ML-r²SCAN+U and HSE06 predicts that orthorhombic BaFe3(PO4)3 (space group Imma) has a static relative permittivity of 9.7.

ML-r2SCAN gives triclinic Cs11SrYZr5As12 (space group P1) a static relative permittivity of 12.7.

ML-r²SCAN+U, with HSE06's ε∞ predicts that orthorhombic BaNiHf2O6 (space group Amm2) has a static relative permittivity of 21.6.

ML-r²SCAN and r²SCAN+rVV10 predicts that LaGeP2 (space group P21) has a static relative permittivity of 21.5.

ML-r2SCAN gives cubic strontium yttrate (space group Fd-3m) a static relative permittivity of 12.8.

ML-r2SCAN predicts that rhombohedral AuKO2 (space group R-3m) has a static relative permittivity of 6.40.

ML-r²SCAN+U and HSE06 gives triclinic FeAg2MnV2O8 (space group P-1) a static relative permittivity of 13.2.

ML-r²SCAN and r²SCAN+rVV10 gives Ce(SeO4)2·4H2O (space group Fddd) a static relative permittivity of 10.1.

ML-r²SCAN and r²SCAN+rVV10 gives monoclinic CsScGeS3 (space group P21/m) a static relative permittivity of 13.8.

ML-r2SCAN predicts that triclinic Te4Mo3Se2O21 (space group P-1) has a static relative permittivity of 19.1.

ML-r2SCAN gives BiAs3O9 (space group P21/c) a static relative permittivity of 15.0.

ML-r2SCAN gives Lu3(TeO6)(BO3) (space group P63) a static relative permittivity of 12.0.

ML-r²SCAN and r²SCAN+rVV10 gives monoclinic Tl2PbZrS4 (space group C2/c) a static relative permittivity of 38.1.

ML-HSE06 predicts that tetragonal SbO(PO4) (space group P4/nmm) has a static relative permittivity of 7.4.

ML-r2SCAN predicts that monoclinic NaW2SbO8 (space group C2) has a static relative permittivity of 19.7.

ML-r²SCAN+U gives MgVF5 (space group P21/c) a static relative permittivity of 6.14.

ML-r²SCAN+U and HSE06 gives AgMnF4·H2O (space group Pnma) a static relative permittivity of 7.0.

ML-r²SCAN and HSE06 gives monoclinic KRuSeSO8 (space group C2/m) a static relative permittivity of 8.7.

ML-r²SCAN and r²SCAN+rVV10 gives monoclinic PbBr2F10 (space group P21/c) a static relative permittivity of 7.3.

ML-r2SCAN gives monoclinic GdPaZr4O12 (space group C2/m) a static relative permittivity of 25.5.

ML-r²SCAN+U, with HSE06's ε∞ predicts that monoclinic Ca2HfMoO6 (space group P21/c) has a static relative permittivity of 23.7.

ML-r²SCAN and r²SCAN+rVV10 gives trigonal HfN2O6F2 (space group P-3m1) a static relative permittivity of 6.00.

ML-r2SCAN gives hexagonal sodium disulphide (space group P63/mmc) a static relative permittivity of 6.7.

ML-r2SCAN gives monoclinic BaSrLu4O8 (space group P21/c) a static relative permittivity of 18.8.

ML-r²SCANh gives LuAl3O6 (space group Pbca) a static relative permittivity of 11.4.

ML-r2SCAN gives rhombohedral Li3Y2Cu3S6 (space group R-3) a static relative permittivity of 14.1.

ML-r²SCAN and r²SCAN+rVV10 predicts that orthorhombic Ba2ZnBiSb (space group Cmc21) has a static relative permittivity of 19.3.

ML-r²SCAN, with HSE06's ε∞ gives triclinic NiV2W2O10 (space group P-1) a static relative permittivity of 20.7.

ML-r2SCAN predicts that RbBrF4 (space group I4/mcm) has a static relative permittivity of 5.56.

ML-r²SCAN+U and HSE06 predicts that cubic CuFeCr4Se8 (space group F-43m) has a static relative permittivity of 14.2.

ML-r2SCAN gives orthorhombic LSAO (space group P212121) a static relative permittivity of 17.9.

ML-r²SCAN+U and HSE06 predicts that monoclinic Sr8HfMn4O18 (space group C2) has a static relative permittivity of 21.1.